These calculated values have been blurred a little, so none is exact

N on O's site next to interstitial Ga in beta-Ga2O3 [C2/m] was studied in approximate HSE06 hybrid DFT, where its E_bind for E_F at the CBM (energy released on pairing) equals 0.99 eV.

O-site N paired with O-site S in monoclinic hafnium(IV) oxide was studied in approximate HSE06 hybrid DFT (remark: N_O–S_O(+5) may not be converged; the host may rearrange around N_O(+3); a level of N_O–S_O may be missing), where its E_bind for (N_{O}-S_{O})⁵⁺ formed from N_{O}³⁺ + S_{O}²⁺ (energy released on pairing) equals 1.9 eV.

Si-site Al paired with interstitial K in α-quartz silicon(IV) oxide was studied in approximate HSE06 hybrid DFT (remark: the host may rearrange around Al_Si–K_i(-2); some electrons of Al_Si–K_i(-2) may be the host's own), where its E_c − ε(0/2-) equals 0.87 eV.

Within approximate HSE06 hybrid DFT, a substitutional As impurity paired with a substitutional Zn impurity in diamond cubic elemental silicon is found to have an E_bind for (As_{Si}-Zn_{Si})⁺ formed from As_{Si}⁺ + Zn_{Si}⁰ (energy released on pairing) of 0.27 eV.

Ga-site Li paired with Ga-site Zn in wurtzite gallium mononitride [P6_3mc, #186] was studied in approximate HSE06 hybrid DFT (remark: the host may rearrange around Li_Ga–Zn_Ga(+1); a lower state of Li_Ga–Zn_Ga(+1) may be missing), where its E_bind for (Li_{Ga}-Zn_{Ga})⁺ formed from Li_{Ga}⁺ + Zn_{Ga}⁰ (energy released on pairing) equals 1.46 eV.

Within approximate HSE06 hybrid DFT, Hf on Al's site next to a vacancy of Al in wurtzite AlN [P63mc] (remark: v_Al can rearrange into a lower defect) is found to have an E_bind for (Hf_{Al}-V_{Al})⁻ formed from Hf_{Al}⁺ + V_{Al}²⁻ (energy released on pairing) of 1.77 eV.

Within approximate HSE06 hybrid DFT, O-site F paired with Zr-site La in ordered Hf0.5Zr0.5O2 [Pc, #7] (compositionally ordered alloy) (remark: the host may rearrange around La_Zr(+2)) is found to have an E_bind for Fermi level at the host's own trapped hole's level (energy released on pairing) of 0.19 eV.

Within approximate HSE06 hybrid DFT, Y-site Ge paired with Y-site Si in cubic yttrium sesquioxide [Ia-3, #206] is found to have an ε(0/2-) − E_v of 5.1 eV.

Within approximate HSE06 hybrid DFT, O-site F paired with Al-site Mg in theta-aluminum(III) oxide is found to have an E_bind for (F_{O}-Mg_{Al})⁺ formed from F_{O}⁺ + Mg_{Al}⁰ (energy released on pairing) of 0.79 eV.

Ga on Ti's site next to interstitial H in rutile TiO2 [P42/mnm] was studied in approximate HSE06 hybrid DFT (remark: sensitive to the host's soft mode), where its E_bind for (Ga_{Ti}-H_{i})⁰ formed from Ga_{Ti}⁻ + H_{i}⁺ (energy released on pairing) equals 0.07 eV.

Within approximate HSE06 hybrid DFT, P-site Se paired with a vacancy on the P sublattice in zincblende indium monophosphide (remark: the host may rearrange around Se_P–v_P(0)) is found to have an E_bind for E_F at the CBM (energy released on pairing) of 0.8 eV.

Within approximate HSE06 hybrid DFT, C-site Cl paired with interstitial F in 4H-carborundum is found to have an ε(2+/+) − E_v of 2.1 eV.

Within approximate HSE06 hybrid DFT, O-site N paired with interstitial F in monoclinic zirconium(IV) oxide (remark: N_O–F_i(0) can rearrange into a lower defect; N_O–F_i can rearrange into a lower defect) is found to have an ε(0/2-) − E_v of 2.74 eV.

As-site Te paired with a vacancy on the Ga sublattice in CuAu-I ordered In0.5Ga0.5As (compositionally ordered alloy) was studied in approximate HSE06 hybrid DFT (remark: v_Ga can rearrange into a lower defect), where its E_bind for E_F at midgap (energy released on pairing) equals 1.02 eV.

Diffusion of interstitial Ru in zincblende gallium monoarsenide [F-43m, #216] (doubly positive) was studied in approximate HSE06 hybrid DFT (remark: At the highest saddle the closed shell isn't the lowest electronic state; If the spin changes on the way, to 2 unpaired electrons, the barrier in r2SCAN in the smaller cell could be as low as 1.29 eV; If the spin changes on the way, to 4 unpaired electrons, the barrier in r2SCAN in the smaller cell could be as low as 1.36 eV), where its energy barrier for three-dimensional migration equals 1.82 eV.